tetragonal Rh2CoGa in P4/mmm, tetragonal by ML-r2SCAN → plasma frequency 4.5 eV
ScZr12Zn3 in P4/mmm by ML-r2SCAN → plasma frequency 2.6 eV
orthorhombic Ca3MgGa3 in Cmcm, orthorhombic by ML-r2SCAN → plasma frequency 3.2 eV
LaCoSi in P4/nmm by ML-r2SCAN, from the Fermi surface → mean plasma frequency 2.4 eV